Machine-learning estimates, not calculations

With ML-r²SCAN+rVV10, we obtain for Pm-3m HoHg(111) on Cmcm Pd3S(001) a work of separation of 3.69 J/m².
Calculations on GaSb(110) with a Pd(110) overlayer with ML-r²SCAN+rVV10 (remark: this method failed a lab check: work of separation) yield a work of separation of 2.88 J/m².
Calculations on YbHg(110) with a tetragonal MoO2(101) overlayer with ML-r²SCAN+rVV10 yield a work of separation of 2.71 J/m².
Calculations on MoSi2(110) with a Co2MnSi(111) overlayer with ML-r²SCAN+rVV10 yield a work of separation of 4.02 J/m².
Calculations on Fm-3m Ag(111) on Pnna SnWO4(010) with ML-r²SCAN+rVV10 (remark: this method failed a lab check: work of separation) yield a work of separation of 0.62 J/m².
With ML-r²SCAN+rVV10, we obtain for I4/mmm In(101) on P-3m1 MgBe2N2(0001) (remark: this method failed a lab check: work of separation) a work of separation of 0.45 J/m².
With ML-r²SCAN+rVV10, we obtain for HoRh(110) with a Ta2Ni(110) overlayer a work of separation of 3.91 J/m².
With ML-r²SCAN+rVV10, we obtain for TiAl(001) with a Rh(111) overlayer a work of separation of 6.33 J/m².